compound	space group	system	functional	remark	result
MnRhZrO5	R3m	(0001) surface	ML-r²SCAN+U	-	surface energy per unit area 1.0 J/m2
PtRuO4	Cmmm	oxygen diffusion via vacancies, path: the easiest	ML-r²SCAN on a learned potential's paths	-	activation energy for migration 2.1 eV
niocalite (Ca7NbSi4O17F)	-	phosphorus substitutional on silicon (PSi)	ML-DD-RSH-CAM	further charges may be stable	acceptor level (0/-) above Ev 7.0 eV
Th3GeTeRh	Pmm2	-	ML-r²SCAN+rVV10	-	compression modulus 93 GPa
C20H15Br2NO	P-1	one hydrogen and one carbon atom with their lattice sites swapped, charge: 0	ML-r²SCAN	-	formation energy of a pair of neighbouring anti-site defects 0.8 eV
Ru/6H-SiC(000-1) contact	-	-	ML-r²SCAN with HSE06 band edges	this method failed a lab check	Schottky barrier height for electrons 1.1 eV
Sr6Au3P	P21/c	-	ML-r²SCAN	-	formation enthalpy -0.8 eV/atom
Co4RhPd4	I4/mmm	-	ML-r²SCAN	-	compression modulus 193 GPa
FrHTeOF4	P21	(001) surface, from the bulk band edges	ML-HSE	-	IP 7.9 eV
amorphous SiO2/HfO2 with an oxide layer of 75% V and 25% Ga	-	-	ML-r²SCAN	a learned potential made the glass; this method failed a lab check; the HfO2 is largely crystalline	shift in threshold voltage -0.11 V
Ni(100)–monolayer ZrS2 interface	-	-	ML-r²SCAN+rVV10	-	work of separation without relaxation 2.1 J/m2
Be2GeSiAs4	I-4	boron substitutional on germanium (BGe), growth conditions giving the lowest defect formation energy	ML-r²SCAN with HSE06 band edges	further charges may be stable	formation energy (EF = Eg/2) 0.5 eV